Rough figures, taken from calculations and perturbed at random

Q: What does approximate HSE06 give for the Ca_Hf-Lu_Hf complex in monoclinic HfO2 (remark: the host may rearrange around Ca_Hf–Lu_Hf(0); the host may rearrange around Ca_Hf(0))?
A: The E_B (neutral) is 0.36 eV.